## cubic SrTiO₃(100)/half-Heusler ZrCoBi(110) heterointerface
ML-r²SCAN+rVV10 with HSE06 band edges results
E_v(SrTiO₃) - E_v(ZrCoBi): -2.74 eV